Be1 Ca4 O5 (I4/m) | ML-r2SCAN meta-GGA | compression modulus: 123 GPa
spinel ZnAl2S4(100)/orthorhombic AlGaN2(100) [wurtzite (11-20)] | ML-r2SCAN+rVV10 (remark: this method failed a lab check) | ideal work of separation (W_sep): 1.33 J/m²